Neural-network predictions for known or invented materials

When ZrFeB (Pmma, No. 51) is calculated with ML-PBEsol, the B0 is 211 GPa.
We ran ML-r²SCAN on ZrTiNb2O6N2 (P-1, No. 2) and found that its high-frequency dielectric constant is 7.36.